# Approximate values from a learned model for known or invented materials

With ML-r2SCAN+rVV10 with HSE06 band edges, we obtain for the V_S defect in Cd6Te5S in P21 (under the most favorable growth conditions for the defect) (remark: further charges may be stable) a defect formation energy at mid-gap of 1.20 eV.
With an ML model of the study of a defect (r2SCAN, against HSE06's band edges), we obtain for the V_Zn defect in MoZnO4 in I4/m (remark: further charges may be stable) a defect formation energy at mid-gap under the most favorable growth conditions of 2.43 eV.
Calculations on Sr on Ge's site in SrCu2GeS4 in C2 (in the growth that favours it most) with ML-r2SCAN with HSE06 band edges (remark: further charges may be stable) yield a defect formation energy at mid-gap of 2.67 eV.
With an ML model of the study of a defect (r2SCAN+rVV10, against HSE06's band edges), we obtain for the H_i defect in Al3Si4Sb3 in P3 (remark: further charges may be stable) a defect formation energy at mid-gap under the most favorable growth conditions of 1.34 eV.
With ML-r2SCAN+rVV10 with HSE06 band edges, we obtain for interstitial H in MgZnSe2 in P3m1 (in the growth that favours it most) (remark: further charges may be stable) a defect formation energy at mid-gap of 1.84 eV.
Calculations on the O_i defect in PbFCl-type TbOCl (under the most favorable growth conditions for the defect) with ML-r2SCAN+rVV10 with HSE06 band edges (remark: further charges may be stable) yield a defect formation energy at mid-gap of 2.42 eV.
Calculations on the Tb_Sr defect in double perovskite WMgSr2O6 in I4/m (under the most favorable growth conditions for the defect) with ML-r2SCAN with HSE06 band edges (remark: further charges may be stable) yield a defect formation energy at mid-gap of -0.47 eV.
Calculations on the Cu_i defect in BeTe in P63mc (under the most favorable growth conditions for the defect) with ML-r2SCAN with HSE06 band edges (remark: further charges may be stable) yield a defect formation energy at mid-gap of 2.26 eV.
Calculations on the N_O defect in Sn2S3O12 in P-1 (under the most favorable growth conditions for the defect) with ML-r2SCAN+rVV10 with HSE06 band edges (remark: further charges may be stable) yield a defect formation energy at mid-gap of 2.37 eV.
With ML-r2SCAN with HSE06 band edges, we obtain for the Br_O defect in Mo4BiCs5O16 in C2/c (under the most favorable growth conditions for the defect) (remark: further charges may be stable) a defect formation energy at mid-gap of 1.11 eV.
Calculations on the O_P defect in Ca4SrP8 in C2/m (under the most favorable growth conditions for the defect) with ML-r2SCAN with HSE06 band edges (remark: further charges may be stable) yield a defect formation energy at mid-gap of 1.78 eV.
Calculations on the Li_Zn defect in Zn4Se3S in R3m (under the most favorable growth conditions for the defect) with ML-r2SCAN with HSE06 band edges (remark: further charges may be stable) yield a defect formation energy at mid-gap of -0.21 eV.
Calculations on the F_S defect in InSbS in C2/m (under the most favorable growth conditions for the defect) with ML-r2SCAN+rVV10 with HSE06 band edges (remark: further charges may be stable) yield a defect formation energy at mid-gap of 1.16 eV.
With ML-r2SCAN+rVV10 with HSE06 band edges, we obtain for the Mo_As defect in SrAs in P-62m (under the most favorable growth conditions for the defect) (remark: further charges may be stable) a defect formation energy at mid-gap of 3.89 eV.
With ML-r2SCAN with HSE06 band edges, we obtain for the V_K defect in Cu3K2RbP2 in R-3m (under the most favorable growth conditions for the defect) (remark: further charges may be stable) a defect formation energy at mid-gap of 0.40 eV.
Calculations on the Se_Cl defect in MoErO4Cl in C2/m (under the most favorable growth conditions for the defect) with ML-r2SCAN with HSE06 band edges (remark: further charges may be stable) yield a defect formation energy at mid-gap of 1.68 eV.
With ML-r2SCAN with HSE06 band edges, we obtain for the Zn_i defect in Zn2GeO4 in P4322 (under the most favorable growth conditions for the defect) (remark: further charges may be stable) a defect formation energy at mid-gap of 1.17 eV.
Calculations on the Ho_Al defect in Al2SbAs in I-42d (under the most favorable growth conditions for the defect) with ML-r2SCAN+rVV10 with HSE06 band edges (remark: further charges may be stable) yield a defect formation energy at mid-gap of 2.06 eV.
With ML-r2SCAN with HSE06 band edges, we obtain for the Mn_Zn defect in SnZnAsP in I212121 (under the most favorable growth conditions for the defect) (remark: further charges may be stable) a defect formation energy at mid-gap of 0.24 eV.
With ML-r2SCAN+rVV10 with HSE06 band edges, we obtain for the V_Te defect in Sn2TcNbTeSe4 in P21/c (under the most favorable growth conditions for the defect) (remark: further charges may be stable) a defect formation energy at mid-gap of 1.81 eV.
With ML-r2SCAN+rVV10 with HSE06 band edges, we obtain for Al on Mg's site in MgHgCd2Se4 in I-42m (in the growth that favours it most) (remark: further charges may be stable) a defect formation energy at mid-gap of -0.37 eV.
Calculations on the N_S defect in Zn2HgS3 in Fdd2 (under the most favorable growth conditions for the defect) with ML-r2SCAN with HSE06 band edges (remark: further charges may be stable) yield a defect formation energy at mid-gap of 3.35 eV.
With ML-r2SCAN+rVV10 with HSE06 band edges, we obtain for the F_Te defect in Ag5CsTe3 in P42/mnm (under the most favorable growth conditions for the defect) (remark: further charges may be stable) a defect formation energy at mid-gap of 1.59 eV.
Calculations on the Bi_i defect in sillenite Bi12SiO20 (under the most favorable growth conditions for the defect) with ML-r2SCAN with HSE06 band edges (remark: further charges may be stable) yield a defect formation energy at mid-gap of 2.29 eV.
With an ML model of the study of a defect (r2SCAN, against HSE06's band edges, with one trapped carrier's self-interaction removed), we obtain for K on Zn's site in MgZnSi2As4 in I-4 (remark: further charges may be stable) a defect formation energy at mid-gap under the most favorable growth conditions of 2.95 eV.
Calculations on Cl on Se's site in InSbSe in Cm (in the growth that favours it most) with ML-r2SCAN+rVV10 with HSE06 band edges (remark: further charges may be stable) yield a defect formation energy at mid-gap of 0.67 eV.
Calculations on the F_O defect in GaO in R-3m (under the most favorable growth conditions for the defect) with ML-r2SCAN+rVV10 with HSE06 band edges (remark: further charges may be stable) yield a defect formation energy at mid-gap of 0.41 eV.
With ML-r2SCAN with HSE06 band edges, we obtain for the Si_P defect in Na3BP2 in P21/c (under the most favorable growth conditions for the defect) (remark: further charges may be stable) a defect formation energy at mid-gap of 2.29 eV.
Calculations on the Tl_Pb defect in PbLi8O6 in R-3 (under the most favorable growth conditions for the defect) with ML-r2SCAN with HSE06 band edges (remark: further charges may be stable) yield a defect formation energy at mid-gap of 0.72 eV.
With ML-r2SCAN+rVV10 with HSE06 band edges, we obtain for the H_i defect in CdCuAgSiTe4 in I-4 (under the most favorable growth conditions for the defect) (remark: further charges may be stable) a defect formation energy at mid-gap of 1.65 eV.
With ML-r2SCAN with HSE06 band edges, we obtain for the V_Sc defect in ScYO4H2 in R-3m (under the most favorable growth conditions for the defect) (remark: further charges may be stable) a defect formation energy at mid-gap of 1.38 eV.
Calculations on Ge vacancy in BaGeP2 in Pna21 (in the growth that favours it most) with ML-r2SCAN with HSE06 band edges (remark: further charges may be stable) yield a defect formation energy at mid-gap of 1.23 eV.